Predictions of a model fitted to DFT for real and hypothetical materials

| Compound | Space group | Functional | Estimated energy gap [eV] |
|---|---|---|---|
| triclinic OsCsH2Br8 | P-1, No. 2 | ML-r²SCAN+rVV10 | 0.87 |
| tetragonal SiVF5 | P42/mnm, No. 136 | ML-r²SCAN+U | 1.90 |